A fitted model's guesses for real and hypothetical materials (not simulated directly):

- LaO<sub>6</sub>SbU (P2<sub>1</sub>/c): ML-r²SCAN ΔH<sub>f</sub> -2.98 eV atom⁻¹